Surrogate-model predictions

Calculations on a substitutional Zr impurity at the Hf site adjacent to the Mn interstitial in monoclinic hafnium(IV) oxide (space group P2<sub>1</sub>/c, No. 14) with estimated HSE06 hybrid DFT yield a pairing energy (> 0 is attractive) for Zr<sub>Hf</sub>[0] + Mn<sub>i</sub>[1+] → (Zr<sub>Hf</sub>-Mn<sub>i</sub>)[1+] of 0.08 eV.

Calculations on a vacancy of Si next to interstitial Ni in 4H-SiC (space group P63mc) with ML-estimated HSE06 hybrid DFT yield a pairing energy (> 0 is attractive) for V<sub>Si</sub>[0] + Ni<sub>i</sub>[0] → (V<sub>Si</sub>-Ni<sub>i</sub>)[0] of 3.08 eV.